Estimated by a model fitted to DFT

{"formula": "rock-salt TiC", "case": "Cu_C + V_C complex", "xc": "ML-predicted r2SCAN", "long-range migration barrier [eV]": 4.23}
{"formula": "NiSi2", "case": "Ag_Ni–V_Ni complex, fluorite-type", "xc": "ML-r2SCAN", "migration barrier [eV]": 3.45}